Output of a DFT surrogate for materials that may not exist (not first-principles results).

Formula & Functional & n-type Schottky barrier height [eV] \\
\hline
Ni(111)/TiO2-terminated BaTiO$_3$(001) stack & ML-r2SCAN+rVV10 with HSE06 band edges & 0.1 \\
V(110)/SrF$_2$(110) stack & ML-r2SCAN+rVV10 with HSE06 band edges & 2.4 \\
Tl(0001) on BeO(11−20) (wurtzite structure) & ML-r2SCAN+rVV10 with HSE06 band edges & 4.4 \\
W(110)/BaWO$_4$(001) stack & ML-r2SCAN+rVV10 with HSE06 band edges & 1.8 \\
Sr(111) on K-ended KMgF3(001) (cubic perovskite structure) & ML-r2SCAN+rVV10 with HSE06 band edges & 2.1 \\
Pt(001)/brookite-type TiO$_2$(001) stack & ML-r2SCAN+rVV10 with HSE06 band edges & 1.1 \\
Bi(0001)/BaWO$_4$(101) stack & ML-r2SCAN+rVV10 with HSE06 band edges & 3.3 \\
K(110) on ZnTiO3(10−14) (ilmenite structure) & ML-r2SCAN+rVV10 with HSE06 band edges & 0.6 \\
Mo(110)/layered boron nitride-type BN(0001) stack & ML-r2SCAN+rVV10 with HSE06 band edges & 2.7 \\
Sb(0001) on TeO2(101) (paratellurite structure) & ML-r2SCAN+rVV10 with HSE06 band edges & 1.7 \\
Ni(111) on KBr(001) (rock salt structure) & ML-r2SCAN+rVV10 with HSE06 band edges & 2.2 \\
Pt(001)/LaGaO$_3$(100) stack & ML-r2SCAN+rVV10 with HSE06 band edges & 2.7 \\
Os(0001) on PbF2(110) (fluorite structure) & ML-r2SCAN+rVV10 with HSE06 band edges & 2.5 \\
Sn(100) on AlF3(11−20) (rhombohedral trifluoride structure) & ML-r2SCAN+rVV10 with HSE06 band edges & 1.4 \\
Ni(111)/Ta$_3$N$_5$(110) stack & ML-r2SCAN+rVV10 with HSE06 band edges & 0.5 \\
Pd(111) on NaTaO3(010) (orthorhombic perovskite structure) & ML-r2SCAN+rVV10 with HSE06 band edges & 1.1 \\
Sn(100) on In2O3(01−12) (corundum structure) & ML-r2SCAN+rVV10 with HSE06 band edges & -0.3 \\
Bi(0001)/Zr-terminated SrZrO$_3$(101) stack & ML-r2SCAN+rVV10 with HSE06 band edges & 2.6 \\
Rh(001) on LaAlO3(11−20) (rhombohedral perovskite structure) & ML-r2SCAN+rVV10 with HSE06 band edges & 2.0 \\
RuAl(110)/SrO(001) stack & ML-r2SCAN+rVV10 with HSE06 band edges & 2.1 \\
Pb(111)/KBr(110) stack & ML-r2SCAN+rVV10 with HSE06 band edges & 2.4 \\
CuAu(101)/Li$_2$SiO$_3$(100) stack & ML-r2SCAN+rVV10 with HSE06 band edges & 3.9 \\
Os(0001) on B2O3(01−11) (trigonal boria structure) & ML-r2SCAN+rVV10 with HSE06 band edges & 3.7 \\
Ni(111)/ZnGa$_2$O$_4$(001) stack & ML-r2SCAN+rVV10 with HSE06 band edges & 1.2 \\